Approximate values from a learned model for real and hypothetical materials (not first-principles results).

Ca2MgCu2Sn3Te8 (P-1), Bi_Sn
functional: ML-r2SCAN+rVV10 with HSE06 band edges
remark: further charges may be stable
transition level above valence band (+1/0): 0.69 eV

In2Te (R-3m)
functional: ML-r2SCAN+rVV10
shear modulus: 14.4 GPa

CaP8 (P-1), (001) surface, from the bulk band edges
functional: ML-DFT (r2SCAN)
ionization potential: 4.64 eV

monolayer BiOI on 1T-TaS2
functional: ML-r2SCAN+rVV10
unrelaxed work of separation: 0.25 J/m²

amorphous Al62Na20Si18 oxide
functional: ML-r2SCAN+rVV10
remark: a learned potential made the glass
density: 2.71 g/cm³

HfSiO4 with a Ti3Zr overlayer
functional: ML-DFT (r2SCAN)
remark: a learned potential made the glass
unrelaxed work of separation: 3.21 J/m²

a-LaYHfSiOx (La:Y:Hf:Si = 39:30:19:12)
functional: ML-DFT (r2SCAN)
remark: a learned potential made the glass
static dielectric constant: 19.9

amorphous Sc79Mg21 oxide
functional: ML-hybrid DFT (HSE06)
remark: a learned potential made the glass
estimated gap with tail states: 4.94 eV

TlAg2AsS4 (I-42m), V_Tl, growth conditions giving the lowest defect formation energy
functional: ML-r2SCAN with HSE06 band edges
remark: further charges may be stable
formation energy with Fermi level in mid gap: -0.15 eV

Cs3ScS3(30-2) (C2/m), from the bulk band edges
functional: ML-hybrid DFT (HSE06)
ionization potential: 4.21 eV

Cu3Pt(110) (Pm-3m)
functional: ML-RPBE
surface energy: 1.44 J/m2

a-Si-Sr-Al-O-N (cation ratio Si:Sr:Al = 63:31:6, N/(N+O) = 0.61)
functional: ML-DFT (r2SCAN)
remark: a learned potential made the glass
static dielectric constant: 10.2

CaYFeVS6 (P1)
functional: ML-r2SCAN+U
electron effective mass: 4.1 m_e

FeNiGe4O11 (R32), at 300 K
functional: ML-r2SCAN+U
isotopically pure lattice thermal conductivity: 6.9 W/(m K)

amorphous hafnium zirconium aluminum oxide (Zr/(Hf+Zr+Al) = 0.07, Al/(Hf+Zr+Al) = 0.05)
functional: ML-r2SCAN+rVV10
remark: a learned potential made the glass
Young's modulus: 152 GPa

Zn3SiAs4Au6S14 (P-1), V_Au, growth conditions giving the lowest defect formation energy
functional: ML-r2SCAN with HSE06 band edges
remark: further charges may be stable
formation energy with Fermi level in mid gap: 0.19 eV

Ge–Si0.53125Ge0.46875 heterointerface, pseudomorphic on MgS(001)
functional: ML-HSE06 + spin-orbit coupling
remark: this method failed a lab check
hole barrier from the first layer into the second: 0.40 eV

SnGe2C3 (Ama2), N_Ge
functional: ML-r2SCAN with HSE06 band edges
remark: further charges may be stable
transition level above valence band (+1/0): 1.13 eV

Cs10LiBiCu4Nb4Te20 (C2)
functional: ML-r2SCAN+rVV10
shear modulus: 5.9 GPa

PbIrO4 (P2_1/c)
functional: ML-DFT (r2SCAN)
formation energy: -0.95 eV/atom

Mg(BF4)(PF6) (P-62m)
functional: ML-DFT (r2SCAN)
hole mass: 19.5 m_e

CaAl2/Si(110) interface, with Ir segregation
functional: ML-r2SCAN with HSE06 band edges
remark: this method failed a lab check
electron barrier: 0.59 eV

NaNbN2(01-12) (R-3m)
functional: ML-r2SCAN+rVV10
surface energy: 1.10 J/m2

LaIn3Cl4O12 (Im-3), V_Cl⁰, Cl-rich chemical potentials
functional: ML-DFT (r2SCAN)
formation energy: 2.28 eV